Approximate values: calculated results with some random noise added.

The Gibbs free energy of grain boundary segregation for the Li impurity in W at T = 700 K, according to approximate r²SCAN, is -0.61 eV.
If approximate r²SCAN is used for Al in Mo at 650 K, the resulting Gibbs free energy of grain boundary segregation is -0.3 eV.
According to approximate r²SCAN, the Gibbs free energy of grain boundary segregation for the O impurity in Mo at T = 900 K equals about -2.7 eV.
The Gibbs free energy of grain boundary segregation that approximate r²SCAN assigns to the I impurity in Ta at T = 650 K is about -1.15 eV.
The value we adopt for the approximate r²SCAN Gibbs free energy of grain boundary segregation of the I impurity in Ti at T = 500 K is about -0.56 eV.
Property: Gibbs free energy of grain boundary segregation; system: Ir in Ru at 900 K; approximate r²SCAN value: about -0.02 eV.
We report the approximate r²SCAN Gibbs free energy of grain boundary segregation for Tl in Pt at 750 K as -0.46 eV.
The approximate r²SCAN data give the Gibbs free energy of grain boundary segregation for the La impurity in Pd at T = 800 K as -0.86 eV.
In the approximate r²SCAN description of the I impurity in Pd at T = 600 K, the Gibbs free energy of grain boundary segregation is about -0.77 eV.
According to approximate r²SCAN, the Gibbs free energy of grain boundary segregation for As in Pt at 700 K equals about -0.63 eV.
With the approximate r²SCAN functional, the Gibbs free energy of grain boundary segregation for arsenic in hexagonal close-packed cobalt at 650 K works out to about -0.18 eV.
At the approximate r²SCAN level, the Gibbs free energy of grain boundary segregation for the Sb impurity in Al at T = 400 K is about -0.66 eV.
Our approximate r²SCAN estimate of the Gibbs free energy of grain boundary segregation for Mg in Rh at 600 K is about -0.22 eV.
The approximate r²SCAN data give the Gibbs free energy of grain boundary segregation for Cr in Ag at 500 K as 0.05 eV.
